Mg₂MnN₂ (space group P3̄m1) | ML-r²SCANh | low-frequency dielectric constant 21.1
Si₀.₅₉Sr₀.₃₆P₀.₀₅O₁.₆₆₅ glass | ML-r²SCAN+rVV10 (remark: a learned potential made the glass) | mass density (ρ) 3.24 g/cm3